A fitted model's guesses for materials that may not exist (not simulated directly):

Sc$_{6}$AgRu$_{5}$Pt$_{2}$W (Pc)
functional: ML-DFT-r2SCAN
bare plasma frequency ω$_{pl}$: 3.45 eV

Cr$_{6}$Cu$_{5}$Se (Immm)
functional: ML-DFT-r2SCAN
bare plasma frequency ω$_{pl}$: 2.50 eV

Pt$_{3}$Ge (Pm$\bar{3}$m)
functional: ML-DFT-r2SCAN
bare plasma frequency ω$_{pl}$: 2.01 eV

YScIn2Te4 (P2/m)
functional: ML-r2SCAN+rVV10
bare plasma frequency ω$_{pl}$: 0.55 eV

AuVSn4 (P4/mmm)
functional: ML-DFT-r2SCAN
bare plasma frequency ω$_{pl}$: 3.69 eV

AcFe$_{4}$SnGe$_{4}$ (Pmn2$_{1}$)
functional: ML-DFT-r2SCAN
bare plasma frequency ω$_{pl}$: 1.86 eV

LaTi2Ru9 (R-3m)
functional: ML-DFT-r2SCAN
bare plasma frequency ω$_{pl}$: 3.34 eV

CuNb$_{2}$B$_{6}$ (P6/mmm)
functional: ML-r2SCAN+rVV10, from the Fermi surface
⟨ħω_p⟩: 5.14 eV

Ti$_{2}$Cr (P$\bar{3}$m1)
functional: ML-DFT-r2SCAN
bare plasma frequency ω$_{pl}$: 2.85 eV

Sc$_{15}$Te$_{3}$PPt$_{2}$S$_{5}$ (R$\bar{3}$m)
functional: ML-DFT-r2SCAN
bare plasma frequency ω$_{pl}$: 1.93 eV

Sr$_{2}$La$_{5}$Y$_{3}$Cu$_{9}$ (R$\bar{3}$m)
functional: ML-DFT-r2SCAN
bare plasma frequency ω$_{pl}$: 3.21 eV

Sr$_{3}$Mn$_{3}$As$_{4}$PIr$_{2}$ (I$\bar{4}$m2)
functional: ML-DFT-r2SCAN
bare plasma frequency ω$_{pl}$: 2.39 eV

Ca$_{2}$Rh$_{3}$In (P$\bar{3}$m1)
functional: ML-DFT-r2SCAN
bare plasma frequency ω$_{pl}$: 4.70 eV

ScPd$_{3}$Ag (P2$_{1}$/m)
functional: ML-DFT-r2SCAN
bare plasma frequency ω$_{pl}$: 3.98 eV

Y4GeAs2O (Cm)
functional: ML-r2SCAN+rVV10
bare plasma frequency ω$_{pl}$: 1.46 eV

Ni$_{2}$Pt$_{3}$ (Immm)
functional: ML-DFT-r2SCAN
bare plasma frequency ω$_{pl}$: 5.92 eV

Y$_{10}$Cu$_{9}$SbAs$_{13}$Se$_{2}$ (Cmc2$_{1}$)
functional: ML-r2SCAN+rVV10
bare plasma frequency ω$_{pl}$: 2.29 eV

Zr$_{4}$ScIn$_{3}$ (I4/mmm)
functional: ML-DFT-r2SCAN
bare plasma frequency ω$_{pl}$: 2.75 eV

Sc2TiAlN (P4/mmm)
functional: ML-DFT-r2SCAN
bare plasma frequency ω$_{pl}$: 2.70 eV

Ta$_{4}$Mn$_{3}$Os (Pmmm)
functional: ML-DFT-r2SCAN
bare plasma frequency ω$_{pl}$: 4.26 eV

Ti$_{3}$GeCO (P$\bar{3}$m1)
functional: ML-DFT-r2SCAN
bare plasma frequency ω$_{pl}$: 3.03 eV

CrSnO$_{2}$ (P6$_{3}$/mmc)
functional: ML-r2SCAN+U
bare plasma frequency ω$_{pl}$: 6.17 eV

PdAuPb$_{2}$ (R3m)
functional: ML-DFT-r2SCAN
bare plasma frequency ω$_{pl}$: 6.12 eV

TiNi$_{12}$Sn$_{3}$ (P4/mmm)
functional: ML-DFT-r2SCAN
bare plasma frequency ω$_{pl}$: 1.90 eV